Predictions of a model fitted to DFT for real and hypothetical materials (not simulated directly):

According to ML-r2SCAN meta-GGA, a-Si₀.₅₄Al₀.₃₈Ti₀.₀₈O₁.₃₂N₀.₃₃ (remark: a learned potential made the glass) has a formation energy of -2.57 eV/atom.
At the ML-r2SCAN meta-GGA level, a-Ca₀.₃₆Mg₀.₃₄Si₀.₃O₀.₉N₀.₂₇ (remark: a learned potential made the glass) shows a formation energy of -2.59 eV/atom.
At the ML-r2SCAN+D3 level, a-S₈₀As₁₃Te₇ (remark: a learned potential made the glass) shows a formation energy of 0.05 eV/atom.
According to ML-r2SCAN meta-GGA, a-Al₂O₃-Ta₂O₅-SiO₂ (molar ratio 43.8:21.5:34.7) (remark: a learned potential made the glass) has a formation energy of -3.02 eV/atom.
According to ML-r2SCAN meta-GGA, a-Si₀.₄₉Sr₀.₃₈Mg₀.₁₃O₁.₀₃N₀.₃₁ (remark: a learned potential made the glass) has a formation energy of -2.65 eV/atom.
According to ML-r2SCAN meta-GGA, amorphous Ta50Si45Hf5 oxynitride with 34% N (remark: a learned potential made the glass) has a formation energy of -2.19 eV/atom.
According to ML-r2SCAN+D3, amorphous As30Ga10Te37S23 (remark: a learned potential made the glass) has a formation energy of -0.09 eV/atom.
According to ML-r2SCAN meta-GGA, amorphous Al78Mg15Ge7 oxide (remark: a learned potential made the glass) has a formation energy of -3.00 eV/atom.
According to ML-r2SCAN+D3, a-S₄₅As₂₄Se₁₇Ga₁₄ (remark: a learned potential made the glass) has a formation energy of -0.24 eV/atom.
According to ML-r2SCAN+D3, a-Se₄₀Te₂₆Sb₂₅Ga₉ (remark: a learned potential made the glass) has a formation energy of -0.18 eV/atom.
At the ML-r2SCAN meta-GGA level, a-TeO₂-MgO-TiO₂ (molar ratio 51:40:9) (remark: a learned potential made the glass) shows a formation energy of -2.09 eV/atom.
At the ML-r2SCAN meta-GGA level, a-TiO₂-Al₂O₃-SiO₂ (molar ratio 61.4:13.6:25) (remark: a learned potential made the glass) shows a formation energy of -2.97 eV/atom.
According to ML-r2SCAN+D3, amorphous As73Ge6S15Te6 (remark: a learned potential made the glass) has a formation energy of 0.06 eV/atom.
According to ML-r2SCAN+D3, a-S₈₈Se₁₂ (remark: a learned potential made the glass) has a formation energy of 0.01 eV/atom.
According to ML-r2SCAN meta-GGA, amorphous Ta69Al21Y10 oxynitride with 13% N (remark: a learned potential made the glass) has a formation energy of -2.75 eV/atom.
According to ML-r2SCAN meta-GGA, amorphous Si64Ta29Al7 oxide (remark: a learned potential made the glass) has a formation energy of -2.94 eV/atom.